Estimates for ideal, clean interfaces

compound & theory & remark & work of separation [J/m2] \\
\hline
monoclinic Ni3Sn4(100) grown on scheelite calcium tungstate (101) & ML-predicted r2SCAN+rVV10 & this method failed a lab check: work of separation & 0.96 \\
cubic MgPd(110) grown on cubic Ba3SnO(110) & ML-predicted r2SCAN+rVV10 & - & 1 \\
tetragonal thulium oxyiodide (001) grown on tetragonal AlGaAs2(100) [zincblende (110)] & ML-predicted r2SCAN+rVV10 & - & 0.28 \\
B2 TbMg(100) grown on hexagonal magnesium(0001) & ML-predicted r2SCAN+rVV10 & - & 1.64 \\
cubic YPd3(100) grown on cubic zinc sulfide (110) & ML-predicted r2SCAN+rVV10 & this method failed a lab check: work of separation & 1.51 \\
orthorhombic FeAl3Si2(001) grown on tetragonal yttrium disilicide (001) & ML-predicted r2SCAN+rVV10 & - & 2.38 \\
cubic scandium monosulfide (100) grown on orthorhombic tin sesquisulfide (001) & ML-predicted r2SCAN+rVV10 & this method failed a lab check: work of separation & 0.85 \\
orthorhombic InSbS3(001) grown on ε-GaSe(0001) & ML-predicted r2SCAN+rVV10 & - & 0.2 \\